Estimates, from a fitted model

# ML-estimated melting temperature [kelvins]; ML-estimated Debye temperature [kelvin]; ML-estimated modulus of rigidity [GPa]
MnCl4: 412 188 7.7
OsBr4: 503 121 7.4
Ga2GeO5: 1732 524 66
AuAs2 (Pnma): 893 225 34.3
AsN: 882 355 44.8
Ho2Be17: 2007 811 116
IF3: 355 174 8.9
MgAs2 (P-3m1): 1030 267 20.1
MnLi3Ir4: 1583 307 82
Y2Ta6Pt9S27: 1422 225 24.8
LuIrO2: 2235 299 77
BrCl5: 189 142 4.10
Al2AgSbTe2: 1121 213 20.3
In4Co: 724 226 34.1
YbRh: 1670 208 36.4
Ca2Li3F7: 1118 519 34.6
ZnAs2F12: 403 235 11.1
AlGa5P6: 1684 447 53
BrCl (P21/c): 218 129 4.61
SrS2O7: 798 286 13.7
Nd26V8Si9: 1356 215 28.8
SOCl2: 196 149 3.74
BrCl3: 201 140 4.41
Ca2ZnO3: 1937 523 64
Sc2Se3S12: 658 208 10.2
CsTmF4: 1212 237 19.7
SOF2: 164 159 3.64
KLuO2: 2229 391 60
GdS1.01Se0.0022O0.0127: 2599 266 49.2
Rb2Hg3Br6Cl2: 536 110 6.3
Sc2Mg3Se2: 1567 353 35.8
Pd(BrO3)2: 489 205 12.3